Neural-network predictions for real and hypothetical materials:

## Ga impurity in Ag at T = 800 K
ML-DFT-r2SCAN results
ΔG_seg (bulk → GB): -0.19 eV